Approximate values: calculated results with some random noise added.

In the approximate r²SCAN+rVV10 description of a Ta2N(0001)/Zr2N2S(0001) junction (remark: this method failed a lab check: work of separation), the ideal work of separation is 3.9 J m⁻².
For a ZnGa2O4(100)/InN(11-20) junction, we find the approximate r²SCAN+rVV10 ideal work of separation to be 2.7 J m⁻².
Method: approximate r²SCAN+rVV10; property: ideal work of separation; structure: Pnma ZrPtGe(100) on R-3m NaTmS2(10-14) (remark: this method failed a lab check: work of separation); value: 2.20 J m⁻².
The approximate r²SCAN+rVV10 result for the ideal work of separation of a Mg(0001) coating on TaN-terminated Ta2N(10−11) (ε-Fe2N structure) is 1.72 J m⁻².
The table lists the approximate r²SCAN+rVV10 ideal work of separation for a MgF2(110)/Ba2ZnBi2(110) junction as about 0.1 J m⁻².
The ideal work of separation for a RuSi(100)/Ga3PO7(11-20) junction, according to approximate r²SCAN+rVV10, is about 2.28 J m⁻².
We consider an AlN(10-10)/SrCaGe(100) junction, for which the approximate r²SCAN+rVV10 ideal work of separation is about 1.9 J m⁻².
